Machine-learning estimates, not calculations

trigonal CaI2(0001) with a tetragonal Y2BiO2(101) overlayer; ML-r²SCAN+rVV10 (remark: this method failed a lab check: work of separation); ideal work of separation (W_sep) 0.27 J/m2
Pm-3m VRh3(111) on P-31c Ti6O(10-10); ML-r²SCAN+rVV10; ideal work of separation (W_sep) 4.79 J/m2
cubic K2Pt(110) with an orthorhombic LiB3O5(100) overlayer; ML-r²SCAN+rVV10; ideal work of separation (W_sep) 1.08 J/m2
tetragonal Zr3GeO8(101) with a C49 ZrSi2(001) overlayer; ML-r²SCAN+rVV10 (remark: this method failed a lab check: work of separation); ideal work of separation (W_sep) 1.57 J/m2
F-43m NiMnSb(100) on R-3m KDyS2(10-14); ML-r²SCAN+rVV10 (remark: this method failed a lab check: work of separation); ideal work of separation (W_sep) 1.66 J/m2
cubic MgAg(111) with a hexagonal Re(10-10) overlayer; ML-r²SCAN+rVV10; ideal work of separation (W_sep) 2.89 J/m2
trigonal Se(10-10) with an orthorhombic Al4CO4(110) overlayer; ML-r²SCAN+rVV10; ideal work of separation (W_sep) 0.55 J/m2
interface between Al3Sc(111) and TaN-terminated ε-Fe2N-structured Ta2N(−12−11); ML-r²SCAN+rVV10 (remark: this method has passed no lab check, and failed one on pairs that react); separation work 3.09 J/m2
tetragonal BaZrN2(001) with a zinc-blende AlSb(110) overlayer; ML-r²SCAN+rVV10; ideal work of separation (W_sep) 0.64 J/m2
Pnma Ru2Si(010) on Pm-3m AuZn(100); ML-r²SCAN+rVV10; ideal work of separation (W_sep) 3.21 J/m2
L-Mg2NF(001) with a CsCl-type TmTl(100) overlayer; ML-r²SCAN+rVV10 (remark: this method failed a lab check: work of separation); ideal work of separation (W_sep) 1.45 J/m2
interface between Au(111) and niobium monoxide-structured NbO(110); ML-r²SCAN+rVV10 (remark: this method has passed no lab check, and failed one on pairs that react); separation work 2.5 J/m2